Surrogate-model predictions

## 4H-SiC, As on Si's site next to Au on Si's site
ML-estimated HSE06 results
remark: shallow levels aren't counted
+1/0 thermodynamic level (from VBM): 0.45 eV

## HfO2 (space group Pca21), complex of P at a Hf site and P in place of one O atom
estimated HSE06 results
remark: shallow levels aren't counted
+2/0 charge-state transition energy above the VBM: 2.54 eV